Learned estimates of DFT results for real and hypothetical materials (not simulated directly)

[ML-r²SCAN+U] Cs2Na4Ge2O5 (space group P42/mnm): bulk modulus = 33.6 GPa
[an ML model of a dielectric-dependent hybrid with spin–orbit coupling] β-In0.5Ga1.5O3/β-Al1.25In0.25Ga0.5O3 on β-AlGaO3(−201) (remark: this method failed a lab check): electron barrier from the first layer into the second = 1.00 eV